Neural-network predictions (not first-principles results)

We ran ML-r²SCAN+rVV10 on amorphous ZnO–SnO2–SiO2 (66 mol% ZnO, 19 mol% SnO2, 15 mol% SiO2) (remark: a learned potential made the glass) and found that its Young's modulus of elasticity is 98 GPa.
We ran ML-r²SCAN+rVV10 on amorphous Ti0.79Lu0.21O1.09N0.54 (remark: a learned potential made the glass) and found that its Young's modulus of elasticity is 146 GPa.
When amorphous Co84Nb7Ta6Zr3 is calculated with ML-DFT-r2SCAN (remark: a learned potential made the glass; the modulus is about 15% above a fully relaxed glass's), the Young's modulus of elasticity is 158 GPa.
When amorphous Al62Ni30Si8 oxide is calculated with ML-r²SCAN+rVV10 (remark: a learned potential made the glass), the Young's modulus of elasticity is 136 GPa.
We ran ML-r²SCAN+rVV10 on amorphous Nb2O5–SiO2–HfO2 (37.9 mol% Nb2O5, 35.9 mol% SiO2, 26.2 mol% HfO2) (remark: a learned potential made the glass) and found that its Young's modulus of elasticity is 72 GPa.
We ran ML-r²SCAN+rVV10 on amorphous HfO2–Ta2O5–Al2O3–ZrO2 (69.9 mol% HfO2, 14.5 mol% Ta2O5, 6 mol% Al2O3, 9.6 mol% ZrO2) (remark: a learned potential made the glass) and found that its Young's modulus of elasticity is 136 GPa.
We ran ML-r²SCAN+rVV10 on amorphous Ge19Si22Se25Te34 (remark: a learned potential made the glass) and found that its Young's modulus of elasticity is 20.1 GPa.
We ran ML-r²SCAN+rVV10 on amorphous Si45Al40B15 oxynitride with 17% N (remark: a learned potential made the glass) and found that its Young's modulus of elasticity is 107 GPa.
We ran ML-DFT-r2SCAN on amorphous Fe63B20Cu17 (remark: a learned potential made the glass; the modulus is about 15% above a fully relaxed glass's) and found that its Young's modulus of elasticity is 157 GPa.
When amorphous Ta2O5–Bi2O3–TeO2–In2O3 (65.5 mol% Ta2O5, 12.7 mol% Bi2O3, 18.2 mol% TeO2, 3.6 mol% In2O3) is calculated with ML-r²SCAN+rVV10 (remark: a learned potential made the glass), the Young's modulus of elasticity is 79 GPa.
When amorphous Bi2O3–ZrO2 (46 mol% Bi2O3, 54 mol% ZrO2) is calculated with ML-r²SCAN+rVV10 (remark: a learned potential made the glass), the Young's modulus of elasticity is 65 GPa.
When amorphous Zn42Sb26Ge23Ga9 oxide is calculated with ML-r²SCAN+rVV10 (remark: a learned potential made the glass), the Young's modulus of elasticity is 88 GPa.
When amorphous Ga2O3–ZrO2–SnO2 (25.8 mol% Ga2O3, 45.3 mol% ZrO2, 28.9 mol% SnO2) is calculated with ML-r²SCAN+rVV10 (remark: a learned potential made the glass), the Young's modulus of elasticity is 128 GPa.
When amorphous SiO2-HfO2 (molar ratio 78:22) is calculated with ML-r²SCAN+rVV10 (remark: a learned potential made the glass), the Young's modulus of elasticity is 70 GPa.
When amorphous B66C10Si24 (1.777 g/cc) is calculated with ML-r²SCAN+rVV10 (remark: a learned potential made the glass), the Young's modulus of elasticity is 121 GPa.
When amorphous Si0.76Ti0.24O1.33N0.44 is calculated with ML-r²SCAN+rVV10 (remark: a learned potential made the glass), the Young's modulus of elasticity is 105 GPa.